Machine-learning estimates, not calculations

hafnon, HfSiO4, extra Cu atom between lattice sites next to substitutional Sr on the Si site
functional: ML-predicted HSE06
reaction energy gain for Sr_Si(-2) + Cu_i(+2) → Sr_Si–Cu_i(0): 2.48 eV

bixbyite In2O3, complex of Mg in place of one In atom and a Cl atom at an interstitial site
functional: ML-estimated HSE06
remark: shallow levels aren't counted
(+1/0) level measured from the valence band maximum: 0.45 eV

BN, Ru interstitial in the +2 charge state, hexagonal
functional: ML-r2SCAN
long-range migration barrier: 0.65 eV

monoclinic HfO2, Cu on Hf's site next to interstitial N
functional: estimated HSE06
reaction energy gain for Cu_Hf(-2) + N_i(+1) → Cu_Hf–N_i(-1): 2.23 eV

zinc-blende GaAs, Ti_Ga-Li_i complex
functional: surrogate HSE06
pair binding energy (Ti_Ga(+1) + Li_i(+1) → Ti_Ga–Li_i(+2)): -0.29 eV

cubic BAs, Te on As's site next to interstitial K
functional: estimated HSE06
binding energy (positive if they attract) (Fermi level at mid-gap): -0.52 eV

silicon, W interstitial in the 0 charge state
functional: ML-HSE06
migration barrier: 1.86 eV

A-type La2O3, Ag on La's site next to C on La's site
functional: ML-HSE06
fixed-charge binding energy (q = +3): 1 eV

wurtzite BeO, first-neighbour pair formed by I at a site normally held by O and Te on the O sublattice
functional: ML-estimated HSE06
binding energy (positive if they attract) (I_O(-1) + Te_O(0) → I_O–Te_O(-1)): 1.13 eV

GaSb in F-43m, vacancy-mediated tin diffusion, zinc-blende, on Ga's site, paired with a vacancy of Ga, charge 0
functional: ML-predicted HSE06
energy barrier for diffusion (excluding formation): 1.71 eV

wurtzite AlN in P63mc, complex of the Mg_Al substitutional defect and the Mn_Al substitutional defect at nearest-neighbour separation
functional: ML-HSE06
charge-neutral pair binding energy: 1.33 eV

TiO2, interstitial W with charge +2, anatase
functional: estimated HSE06
migration energy: 1.83 eV